1. O-terminated diamond(111)–VSi$_2$ interface: ML-r2SCAN interface energy -3.67 J/m²
2. WSi$_2$N$_4$ monolayer supported on NbN(100): ML-r2SCAN+rVV10 with HSE06 band edges (remark: this method failed a lab check) electron barrier 0.07 eV
3. YReCoSi2 in P4/nmm: ML-r2SCAN predicted band gap 0.00 eV
4. Rh(001) bonded to B-terminated Ta$_2$B(001): ML-r2SCAN+rVV10 (remark: this method failed a lab check) work of separation 5.72 J/m²